A fitted model's guesses for real and hypothetical materials (not first-principles results):

| Crystal | Space group | Functional | Electron mass (in the ab plane) [m_e] |
|---|---|---|---|
| NaLi3Ga4Se8O32 | R-3, #148 | ML-r2SCAN | 0.5 |
| AlWTcO8 | P3m1, #156 | ML-r2SCAN+rVV10 | 8 |
| KNiH3 | P63/mmc, #194 | ML-r2SCAN | 2.0 |
| Cs2CaI4 | I4/mmm | ML-r2SCAN+rVV10 | 0.5 |
| Sr5Os3O15Cl | P63cm, #185 | ML-r2SCAN | 18 |
| Na2AlInSe4 | I-4, #82 | ML-r2SCAN+rVV10 | 0.26 |
| Rb4Na2BiSb | P-6m2, #187 | ML-r2SCAN+rVV10 | 0.13 |
| Er3NiInS7 | P63, #173 | ML-r2SCAN | 7 |